Crystal, Space group, Theory, Mean imaginary part of the interband dielectric function from 800 to 2500 nm
Hf₂Ta₆Be₉Au₃C₁₁, P1, ML-r²SCAN, 30.0
Cr₄AlSi, P4/mmm, ML-r²SCAN, 20.5
BaNi₂Al₂, I4/mmm, ML-r²SCAN, 29.3
La₃RhPt₂TiSn₂, Amm2, ML-r²SCAN, 28.8
HgGe, P6̄m2, ML-r²SCAN, 23.6
La2ONp, Cmm2, ML-r²SCAN, 43.9
Ba₁₅Ga₁₆Pt₉, P6₃/mmc, ML-r²SCAN, 28.8
CeNi₅In, P6₃/mmc, ML-r²SCAN, 58.6
PdAs, P6̄m2, ML-r²SCAN, 41.3
SrYMg₂In₅GaSn, I4mm, ML-r²SCAN, 61.7
Mg3Al2Cr3Au8, P-62m, ML-r²SCAN, 52.3
IrVTe₄, Cm, ML-r²SCAN, 16.7
DyTi13, P21/c, ML-r²SCAN, 47.3
MnPdPtCu, I4̄m2, ML-r²SCAN, 39.3
Ca₃Mg₃Hg₂Al, P6̄2m, ML-r²SCAN, 35.2
ZrPd6Au2, C2/m, ML-r²SCAN, 45.9